Surrogate-model predictions

Calculations on Pnma Ir2Si(001) on Pmc21 AlInN2(100) [wurtzite (11-20)] with estimated r2SCAN+rVV10 (remark: this method failed a lab check: work of separation) yield a work of separation (WoS) of 2.43 J/m^2.

Calculations on Fm-3m CrN(100) on I-42m Cu2WS4(001) with estimated r2SCAN+rVV10 yield a work of separation (WoS) of 0.47 J/m^2.

With estimated r2SCAN+rVV10, we obtain for hexagonal Zr5Al3C(10-10) grown on cubic KTaO3(110) (remark: this method failed a lab check: work of separation) a work of separation (WoS) of 1.79 J/m^2.

With estimated r2SCAN+rVV10, we obtain for P21/m TaSe3(10-2) on P6/mmm MgB2(10-10) a work of separation (WoS) of 1.49 J/m^2.